The ML-estimated room-temperature thermal conductivity characteristic of AuI$_{0.98}$Br$_{0.02}$ is 0.56 W/(m K).
Slide 4: Ge$_{0.4}$Si$_{0.6}$FeS$_3$ at a glance
ML-estimated band-gap energy: 1.30 electron-volts
Example 2.3. GeBi$_2$Cl$_{10}$ has an ML-estimated enthalpy of formation of -1.0 eV/atom.
The ML-estimated Youngs modulus of Ti0.9Ta0.1C is 473 GPa at ambient temperature.